ML-r2SCAN+rVV10 predicts that La2CdSn2TeAs2 (P-1) has a plasma frequency of 2.83 eV.

ML-r2SCAN+rVV10 predicts that a (110)-oriented surface of tetragonal Ti2SiHg2Te6S5 (P4/mmm, #123) has a surface energy of 0.26 J/m².

ML-r²SCAN gives hexagonal Cu5Au (P-62m, #189) a formation energy of 0.00 eV per atom.

ML-r²SCAN predicts that Co3W on amorphous ZrO2 (remark: a learned potential made the glass; this method failed a lab check) has an effective work function of 4.30 eV.

an ML model of a dielectric-dependent hybrid + SOC predicts that the Sr0.5Pb0.5Hf0.25Ge0.75O3/YLu0.75Ga0.25O3 heterojunction, strained to Sr0.5Pb0.5Hf0.25Ge0.75O3 (001) (remark: this method failed a lab check) has an electron barrier from the first layer into the second of 2.36 eV.

ML-GW (G0W0 from r2SCAN) predicts that Sr5Bi5As3O11 (P21/m) has an estimated band gap of 1.68 eV.

ML-r²SCAN predicts that melt-quenched amorphous Nb0.62Ti0.21Al0.1Si0.07O2.26 (remark: a learned potential made the glass) has a static dielectric constant of 20.4.

ML-r²SCAN predicts that Nb3Ga2 on InAlAs2(001) has an interface energy of 0.73 J/m².